# Properties predicted by machine learning for possibly hypothetical materials

Compound, Space group, System, Method, Remark, Formation energy with Fermi level at valence band top (charge 0) [eV]
MoN2, P63/mmc, "H(i) center, under the most favorable growth conditions for the defect", ML-r2SCAN with HSE06 band edges, further charges may be stable, 3.77
HfS2, P63/mmc, "Li(i) center, under the most favorable growth conditions for the defect", ML-r2SCAN+rVV10 with HSE06 band edges, further charges may be stable, 0.17